Estimates, from a fitted model

# ML-estimated Debye temperature [K]; ML-estimated polycrystalline bulk modulus [GPa]; ML-estimated thermal conductivity [W/(m K)]
SrNi2Al | 270, 58, 35
NiB2 | 740, 240, 50
Zr1.6Hf0.4Rh | 170, 120, 10
HoNb2Ga2Co2 | 340, 140, 12
TaNi2B2 | 480, 280, 26
Ni0.95Pb0.05 | 400, 180, 55
TiReGe | 400, 210, 7.6
YbSiPt3 | 220, 170, 11